amorphous Ta37Al32Sb31 oxide
functional: an ML model of a learned potential
mass density ρm: 5.1 g/cm³

a-Si45Se30S25
functional: an ML model of a learned potential
mass density ρm: 2.6 g/cm³

a-As26Sb10Te64
functional: an ML model of a learned potential
mass density ρm: 5.7 g/cm³

amorphous As80Y20 oxide
functional: an ML model of a learned potential
mass density ρm: 3.9 g/cm³

amorphous As55Ti25Y20 oxide
functional: an ML model of a learned potential
mass density ρm: 4.1 g/cm³

amorphous 54.1SrO·17.6Ta2O5·28.2SiO2
functional: an ML model of a learned potential
mass density ρm: 5.1 g/cm³

amorphous 44.4Y2O3·40.7La2O3·14.8SrO
functional: an ML model of a learned potential
mass density ρm: 5.2 g/cm³

amorphous 27.8Ta2O5·22.6Al2O3·25.6MgO·24.1SiO2
functional: an ML model of a learned potential
mass density ρm: 4.9 g/cm³